# A fitted model's guesses for known or invented materials

Crystal, Symmetry, Functional, ρ [g/cm³]
Rb2TiTeO6, R3, ML-HSE06, 4.49
Nd3Pd6Ga2, Im-3m, ML-r²SCAN, 9.1